Cd1 Mg2 S3 (Cmc21) | ML-r2SCAN | mean κ_lat at room temperature with no phonon–isotope scattering (r2SCAN phonon BTE): 9 W m⁻¹ K⁻¹
Y4AlSbS9 (Aea2), at 300 K | ML-r2SCAN | phonon thermal conductivity of the isotopically pure crystal: 1.0 W m⁻¹ K⁻¹
Hg1 Mg6 S9 Zn2 (Cc), temperature: 300 | ML-r2SCAN | mean κ_lat at room temperature with no phonon–isotope scattering (r2SCAN phonon BTE): 4 W m⁻¹ K⁻¹
Ge1 O4 Ti1 (P1), temp. 300 K | ML-r2SCAN | phonon thermal conductivity of the isotopically pure crystal: 6 W m⁻¹ K⁻¹
Al1 Cu3 Ge1 O10 Zn5 (P1), temp. 300 K | ML-r2SCAN | phonon thermal conductivity of the isotopically pure crystal: 6 W m⁻¹ K⁻¹
Ge1 S1 (Cmc21) | ML-r2SCAN+D4 | mean κ_lat at room temperature with no phonon–isotope scattering (r2SCAN phonon BTE): 7 W m⁻¹ K⁻¹
Al1 Cs2 Na2 O5 Ru1 (P-31m), temp. 300 K | ML-r2SCAN | phonon thermal conductivity of the isotopically pure crystal: 2.9 W m⁻¹ K⁻¹
Cr1 Mn2 O8 Ti2 (P1), temp. 300 K | ML-r2SCAN+U | phonon thermal conductivity of the isotopically pure crystal: 7 W m⁻¹ K⁻¹